Approximate values from a learned model for real and hypothetical materials (not first-principles results).

ML-PBEsol+U run on InGa2Ni6Sb3O18 (R3) finished: highest longitudinal piezoelectric charge constant d = 2.3 pC/N
ML-r2SCAN+rVV10 run on CsZrPS5 (C2/m, #12) finished: valence-band separation E_v1 − E_v2 = 0.021 eV
ML-r²SCAN run on Zr5Cu4Zn (P4/mmm, #123) finished: ν = 0.355
ML-r²SCAN run on La2TaSi2 (I4/mcm, #140) finished: E-modulus = 128 GPa
ML-r²SCAN run on sodium biselenate (P21/c, #14) finished: phonon contribution to the Helmholtz free energy (T = 600 K) = -14 meV/atom
ML-r2SCAN+U shifted to the HSE06 gap run on Na3Sc2(PO4)3 (C2/c, #15) finished: estimated absorption onset energy minus bandgap = 0.173 eV
ML-r2SCAN+rVV10 run on NaInSeS (I212121) finished: high-frequency edge of the phonon DOS = 325 cm-1
ML-r²SCAN run on Na3Ca2OsO6 (C2/m) finished: phonon contribution to the Helmholtz free energy (T = 298 K) = 31 meV/atom